KMgVO4 (space group P-1, no. 2), temperature: 300 by ML-r²SCAN → mean lattice thermal conductivity with one isotope of each element at 300 K by the Boltzmann equation in r2SCAN 1.2 W/(m K)
Mg3VS4 (space group I4/mmm, no. 139) by ML-r2SCAN+rVV10 → estimated band gap 1.8 eV
Ba5SnBi2 (space group Pnma, no. 62), temperature: 300 by ML-r2SCAN+rVV10 → mean lattice thermal conductivity with one isotope of each element at 300 K by the Boltzmann equation in r2SCAN 0.6 W/(m K)
ZnBe2V2O8 (space group P-3, no. 147) by ML-r2SCAN, quasi-harmonic to first order → mean linear thermal expansion at 300 K by r2SCAN 6 10⁻⁶/K
C2/c Pd5B2(201) on R-3m TlSbTe2(0001) by ML-r2SCAN+rVV10 with HSE06 band edges (remark: this method failed a lab check) → electron barrier 0.0 eV
Na2HfI6 (space group R-3), (0001) surface by ML-r²SCAN → ionization potential 6.7 eV
silicon boron phosphorus oxide glass (Si0.46B0.33P0.21O1.94) by ML-r²SCAN (remark: a learned potential made the glass) → static dielectric constant 3.9
C20H26Sr4O6P2 (space group P-1, no. 2) by ML-r2SCAN+rVV10 → electron effective mass 4 m_e
Rb3InO3 (space group P21/c, no. 14) by ML-r2SCANh → static dielectric constant 9
InxAl1−xAs (x = 0.8125)/InAs1−xSbx (x = 0.1875) interface, (001) orientation, at the in-plane lattice constant of GaSb by ML-HSE06+SOC (remark: this method failed a lab check) → hole barrier from the first layer into the second -0.2 eV
Y2In/Ge(001) metal-semiconductor junction by ML-r²SCAN → interface energy -1.4 J/m²
MoMn3N (211) surface (space group Pm-3m, no. 221) by ML-r²SCAN → surface energy 1.9 J/m2
Ca3MgSi8Pd4 (space group Immm, no. 71) by ML-r²SCAN → bulk modulus 99 GPa
Sr-Si-Ge glass (31 at.% Si and 23 at.% Ge, balance Sr) by ML-r2SCAN with HSE06's shift (remark: a learned potential made the glass; this method failed a lab check) → estimated Tauc gap 1.9 eV
amorphous Zr51Al32B17 oxynitride with 50% N by ML-r2SCAN+rVV10 (remark: a learned potential made the glass) → formation energy -2.3 eV/atom
amorphous Hf90Ta10 oxynitride with 49% N by ML-r2SCAN+rVV10 (remark: a learned potential made the glass) → density 10.1 g/cm³
tantalum hafnium oxide glass (Ta0.75Hf0.25O2.375) by ML-r2SCAN+rVV10 (remark: a learned potential made the glass) → formation energy -3.2 eV/atom
Hf5NbRu4 (space group P4/mmm), (113) surface by ML-r²SCAN → work function 3.8 eV
Cu4TiS4 (space group I-42m) by ML-r²SCAN (remark: without LO-TO splitting) → highest zone-center phonon 443 cm-1
Al3Zn7Si2Sb3Te11 (space group Pmm2, no. 25), Te vacancy by ML-r2SCAN with HSE06 band edges (remark: further charges may be stable) → transition level above valence band (+1/0) 0.4 eV
amorphous As58Ti25Y17 oxide by ML-r²SCAN (remark: a learned potential made the glass) → formation energy -2.5 eV/atom
SnSe2 monolayer/Ca2N interface by ML-r2SCAN+rVV10 with HSE06 band edges (remark: this method failed a lab check) → electron barrier 0.0 eV
R-3m KPrO2(10-14) on F-43m CdTe(110) by ML-r2SCAN+rVV10 (remark: this method failed a lab check) → work of separation 0.4 J/m²
VN/InGaP2(001) metal-semiconductor junction by ML-r2SCAN with HSE06 band edges (remark: this method failed a lab check) → electron barrier 0.9 eV
Ge31.1Sr4.6O59.1N5.1 glass by an ML model of a learned potential → density 3.7 g/cm³
La2MgZn3In4 (space group P-4m2, no. 115) by ML-r²SCAN → estimated band gap 0.0 eV
BaSr3Hf4Te8 (space group P-3m1) by ML-r2SCAN+rVV10 → plasma frequency 2.5 eV
Th2SnO5 (space group P-3m1, no. 164), calculated at 300 K by ML-r2SCAN+U → isotopically pure lattice thermal conductivity 4 W/(m K)
Ba2Pr2ZnTe2S5 (space group I4/mcm, no. 140), neutral S vacancy, sulfur-rich environment by ML-r²SCAN → formation energy 2.2 eV
F-43m ZnS(110) on I4/mmm TaNi2(110), fit 4 by ML-r2SCAN+rVV10 (remark: this method failed a lab check) → work of separation 2.1 J/m²
amorphous Te57Bi21As22 oxide by ML-r2SCAN with HSE06's shift (remark: a learned potential made the glass; this method failed a lab check) → estimated Tauc gap 3.7 eV
C9H14N2O2S (space group P-1), O migration by the vacancy mechanism, charge: -2, path: the easiest by ML-r2SCAN on a learned potential's paths → migration barrier 1.1 eV